Learned estimates of DFT results (not simulated directly)

When YZn₁₂/O-terminated diamond(001) is calculated with ML-r²SCAN with HSE06 band edges (remark: this method failed a lab check), the φ_Bn is 3.76 eV.